{"compound": "SrRhAgAs", "space_group": "P4/nmm", "method": "ML-r²SCAN", "lowest unscreened intraband plasma energy over electric-field directions [eV]": 2.31}
{"compound": "PbTe", "space_group": "Fm-3m, cubic", "system": "vanadium atom occupying a Pb lattice site", "method": "ML-r²SCAN+rVV10 with HSE06 band edges", "remark": "further charges may be stable", "transition level ε(0/-1) measured down from the CBM [eV]": 0.04}